According to ML-r2SCAN meta-GGA, crystalline Tc3TaC4 on amorphous HfO2 (remark: a learned potential made the glass) has an unrelaxed work of separation of 1.63 J m-2.
According to ML-r2SCAN+rVV10, Hg(AsF6)Br (space group P1) has an electron effective mass m* of 0.59 m0.
According to ML-r2SCAN, quasi-harmonic to first order, Ba1 Co1 Fe2 (space group Cmcm) has an α_V/3 at 300 K (r2SCAN) of 15.0 ppm/K.
At the ML-r2SCAN meta-GGA level, Ag1 Bi1 Te4 Zn2 (space group P212121) shows an estimated band gap of 1.01 eV.
According to ML-r2SCAN+rVV10, As1 Pd3 (space group Pmmm) has a plasma frequency ω_p of 3.96 eV.
According to ML-r2SCAN with HSE06 band edges, the titanium monoboride/aluminum antimonide (001) interface (remark: this method failed a lab check) has an n-type Schottky barrier of 0.97 eV.
At the ML-r2SCAN meta-GGA level, the Ag4 Al3 La2(1 0 1) surface (space group Cmce) shows an electron work function of 3.58 eV.
According to ML-r2SCAN+rVV10, bilayer NiTeO3 (remark: this method failed a lab check) has a work of adhesion (W_ad) of 0.451 J m-2.